# A fitted model's guesses for possibly hypothetical materials

| compound | method | remark | barrier height Φ_Bn [eV] |
|---|---|---|---|
| Cu₆Sn₅(001) [C2/c] on a ZnAl₂Se₄(100) [I-4] substrate | ML-r²SCAN+rVV10 with HSE06 band edges | this method failed a lab check | 1.53 |
| P63/mmc PdTe(10-10) on P-4m2 AlInAs2(100) [zincblende (110)], fit 2 | ML-r²SCAN+rVV10 with HSE06 band edges | this method failed a lab check | 0.77 |
| Ti₂AlC(0001) [P6₃/mmc] on a SrMg₂As₂(0001) [P-3m1] substrate | ML-r²SCAN+rVV10 with HSE06 band edges | this method failed a lab check | 0.17 |
| In(101) [I4/mmm] on a Bi₂O₂Te(103) [I4/mmm] substrate | ML-r²SCAN+rVV10 with HSE06 band edges | this method failed a lab check | -0.50 |
| NiB(010) [Cmcm] on a NaBr(100) [Fm-3m] substrate | ML-r²SCAN+rVV10 with HSE06 band edges | this method failed a lab check | 2.54 |
| Ag(100) [Fm-3m] on a Mg₂PN₃(100) [Cmc2₁] substrate | ML-r²SCAN+rVV10 with HSE06 band edges | this method failed a lab check | 3.57 |
| Nb₃Sn(110) [Pm-3n] on a HfO₂(111) [Fm-3m] substrate | ML-r²SCAN+rVV10 with HSE06 band edges | this method failed a lab check | 1.36 |
| NbP(101) [I4₁md] on a Tl₂PtCl₆(111) [Fm-3m] substrate | ML-r²SCAN+rVV10 with HSE06 band edges | this method failed a lab check | 0.42 |
| Al(111) [Fm-3m] on a MgAl₂Se₄(0001) [R-3m] substrate | ML-r²SCAN+rVV10 with HSE06 band edges | this method failed a lab check | 0.57 |
| Fm-3m Au(111) on P-4m2 InGaP2(100) [zincblende (110)] | ML-r²SCAN+rVV10 with HSE06 band edges | this method failed a lab check | 0.96 |
| Ta₂Se₃(10-1) [P2₁/m] on a ZnAl₂Se₄(100) [I-4] substrate | ML-r²SCAN+rVV10 with HSE06 band edges | this method failed a lab check | 0.75 |
| NiSi₂(110) [Fm-3m] on a MoS₂(0001) [P6₃/mmc] substrate | ML-r²SCAN+rVV10 with HSE06 band edges | this method failed a lab check | 0.57 |